At the ML-HSE06 level, Co1 Lu2 Pd4 Sc1 (space group Fm-3m) shows an estimated band gap of 0.00 eV. According to ML-r²SCAN, amorphous Al0.59Si0.41O1.2N0.34 (remark: a learned potential made the glass) has an estimated gap with tail states of 3.54 eV. According to ML-r²SCAN, Ag1 Au1 Ru1 Zn1 Zr3 (space group I4/mmm) has an estimated band gap of 0.00 eV. According to ML-r2SCAN+U on a learned potential's paths, Mg vacancy hopping in Bi2 Mg1 O4 (space group I41md) (ion charge: 2, path: the easiest) has a migration barrier of 1.90 eV.